These calculated values have been blurred a little, so none is exact.

For a pair made of a substitutional zirconium impurity at the lanthanum site and a lanthanum vacancy in hexagonal La<sub>2</sub>O<sub>3</sub> (remark: the host may rearrange around Zr_La–v_La(0); a level of Zr_La(0) may be missing; the host may rearrange around v_La(0)), the E<sub>bind</sub> (positive if bound) for neutral pair from neutral constituents at the approximate HSE06 level of theory is 4.73 eV.
Property: three-dimensional diffusion barrier (upper limit); system: Zn<sub>i</sub> diffusion in tetragonal HfSiO<sub>4</sub> (I4<sub>1</sub>/amd, zircon-type, +2 charge state); approximate r²SCAN value: 2.47 eV.
System: Mg migration by the interstitial mechanism in LaAlO3 (R-3c, rhombohedral, charge +2) (remark: 2 of the search's elastic bands or relaxations gave no result, which could hide a lower path); functional: approximate HSE06; E<sub>m</sub> (3D): 0.6 eV.
We report the approximate r2SCAN+rVV10 with HSE06 band edges Schottky barrier Φ<sub>n</sub> for strontium dialuminate (001) [C2/c] covered by ErMg(110) [Pm-3m] (remark: this method failed a lab check: a barrier's change between two metals on one substrate; 4f levels left out) as 1.31 eV.
We consider Ga on Zn's site next to Li on Zn's site in wurtzite ZnO (P63mc), for which the approximate r²SCAN energy of the lowest-lying structure found with net charge 0 and pair distance 4.56 Å, referenced to the closest pair is about 0.18 eV.
According to approximate PBE0, the charge-state transition level (0/-) referenced to the VBM for a pair made of a substitutional calcium impurity at the yttrium site and an oxygen vacancy in cubic Y<sub>2</sub>O<sub>3</sub> (Ia-3) equals 5.2 eV.
The short answer is that the approximate r2SCAN+rVV10 with HSE06 band edges valence band offset of In<sub>2</sub>O<sub>3</sub> with respect to CaPtO<sub>3</sub> for an indium oxide (110) [Ia-3]/CaPtO<sub>3</sub>(110) [Cmcm] heterostructure is about -1.3 eV.
What does approximate r²SCAN give for the three-dimensional diffusion barrier (upper limit) of Ga<sub>i</sub> diffusion in trigonal GeO<sub>2</sub> (P3<sub>1</sub>21, α-quartz, +3 charge state)? 1.2 eV.
Estimated conduction band offset (CBO, Y<sub>0.9</sub>La<sub>0.1</sub>O<sub>1.5</sub> minus Si<sub>3</sub>Ge) for Si<sub>3</sub>Ge covered by a-Y<sub>0.9</sub>La<sub>0.1</sub>O<sub>1.5</sub> (remark: a learned potential made the glass; this method failed its lab check) (approximate r2SCAN with hybrid band edges): about 1.60 eV.
Q: What is the approximate r²SCAN average segregation energy per defect for a Σ3(112) tungsten boundary with one H atom inserted in cavity 1 and another in cavity 3? A: about -0.12 eV.
Turning to lithium zinc nitride (100) [F-43m] covered by hafnium nitride (100) [Fm-3m] (remark: this method failed a lab check: a barrier's change between two metals on one substrate), the approximate r2SCAN+rVV10 with HSE06 band edges Schottky barrier Φ<sub>p</sub> amounts to 1.5 eV.
For a system consisting of the B-doped a-Ni<sub>0.50</sub>Si<sub>0.50</sub>/Si contact (sample 3, dopant on Si site 1 in plane 1, with 4 Si neighbors), the approximate r2SCAN (Ansatz, unrelaxed, k points: 3) segregation energy relative to the bulk is -0.1 eV.
The approximate r2SCAN (VASP, relaxed) result for the electron injection barrier shift of the arsenic dopant replacing germanium at site 3 of atomic plane 3 (coordinated by 3 Ge and 1 Si) at the interface between Si<sub>0.5</sub>Ge<sub>0.5</sub> and amorphous Ti<sub>0.33</sub>(Si,Ge)0.67, sample 3 is about -0.7 eV.
Using approximate r²SCAN, we find that the W<sub>sep</sub> (unrelaxed) for crystalline HfRe on an a-ZrO<sub>2</sub> substrate, interfacial oxygen 7 nm⁻² (remark: a learned potential made the glass) is about 5.1 J/m2.
This section concerns antimony substituted for silicon at site 1 (next to 1 Ge and 3 Si) in atomic plane 5 of wide sample 2 of an amorphous Ti<sub>0.50</sub>(Si,Ge)0.50 contact on Si<sub>0.5</sub>Ge<sub>0.5</sub>, whose segregation energy relative to the bulk in approximate HSE06 + SOC is about -0.79 eV.
For N substituting for Ge at the interface between GaAs and the Ge(110) substrate (1.46×10¹⁴ per cm²), we find the approximate r²SCAN E(interstitial at interface) − E(main interface site) to be 0.0 eV.
With approximate HSE06, the E<sub>seg</sub> (relative to bulk GaAs) for P in place of As at the interface of AlAs on GaAs(001) (1.56×10¹⁴ per cm²) is -0.16 eV.
Based on approximate r²SCAN, the energy of the lowest-lying structure found with net charge +1 and pair distance 4.19 Å, referenced to the closest pair for a pair made of a substitutional calcium impurity at the yttrium site and an oxygen vacancy in cubic Y<sub>2</sub>O<sub>3</sub> is estimated at 0.3 eV.
